Machine-learning estimates for materials that may not exist:

We ran ML-HSE06+SOC on the Ge–Si0.8125Ge0.125Sn0.0625 heterointerface grown on Si(001) (remark: this method failed a lab check) and found that its valence band discontinuity ΔE_v (positive if higher in Ge) is 0.67 eV.

We ran ML-PBEsol+SOC on CuScSnTiZn2 in P4/nmm, #129 and found that its electrical resistivity at 300 K is 48 uOhm cm.

We ran ML-r2SCAN with HSE06's shift on amorphous zinc-antimony-tellurium (13 at.% Zn, 49 at.% Sb and 38 at.% Te) (remark: a learned potential made the glass; this method failed a lab check) and found that its predicted E_g (Tauc) is 0.44 eV.

We ran ML-HSE06 on Be3SnPb2WO10 in P-1 and found that its predicted electronic band gap is 3.79 eV.

We ran ML-r²SCAN on Dy2In7Ga2BiIr2 in P4/mbm and found that its bulk modulus B is 82 GPa.

When CoMnNb2O7 in P1, #1 is calculated with ML-r2SCAN+U and HSE06, the electronic dielectric constant is 4.81.

When Na in Ag at 550 K is calculated with ML-r²SCAN, the Gibbs free energy of grain boundary segregation is -0.26 eV.

We ran ML-r²SCAN on the (111) surface of Sc5Co in Cmcm and found that its E_ads(S) from r2SCAN is -3.88 eV.

When amorphous germanium-silicon-antimony-tellurium (35 at.% Ge, 14 at.% Si, 23 at.% Sb and 28 at.% Te) is calculated with ML-r2SCAN with HSE06's shift (remark: a learned potential made the glass; this method failed a lab check), the predicted E_g (Tauc) is 0.40 eV.

When amorphous Ge36Ti15Sr38S11 is calculated with ML-r²SCAN (remark: a learned potential made the glass), the dielectric constant κ (static) is 16.4.

When LiMo2O8Y(12-1) surface in P-1, #2 is calculated with ML-r²SCAN, the surface energy is 0.48 J/m^2.

We ran ML-r²SCAN on a neutral Pd vacancy in Pd2ScSn in Fm-3m, #225 (palladium-rich environment) and found that its formation energy E_f is 1.02 eV.